Rough figures, taken from calculations and perturbed at random

| Crystal | Symmetry | Case | Functional | Remark | Result |
|---|---|---|---|---|---|
| α-quartz SiO2 | P3221 | C on Si's site next to Mg on Si's site | approximate HSE06 | C_Si–Mg_Si can rearrange into a lower defect; the host may rearrange around Mg_Si(0) | association energy for (C_{Si}-Mg_{Si})^0 from C_{Si}^0 + Mg_{Si}^0 (energy cost of separating the pair) 1.2 eV |
| rhombohedral FOY | #166 | boron hopping between interstitial positions, charge state +3 | approximate HSE06 | In r2SCAN a form with the displaced host atom further from the guest, or the host further rearranged, lies up to 0.2 eV below the lowest compact form; In r2SCAN the search met a form with two or more host atoms on other elements' sites, 1.2 eV under the path's top | (0 0 1) in-plane migration barrier 0.98 eV |
| Si | - | zinc at a substitutional site adjacent to platinum at a substitutional site | approximate HSE06 | - | association energy for Fermi energy at mid-gap (energy cost of separating the pair) 1.91 eV |
| ordered crystalline GaInO4Zn | #10 | antimony hopping between interstitial positions, charge state +3 | approximate r²SCAN | In r2SCAN a form with the displaced host atom further from the guest, or the host further rearranged, lies up to 0.3 eV below the lowest compact form | migration barrier height along [0 1 0] 1.21 eV |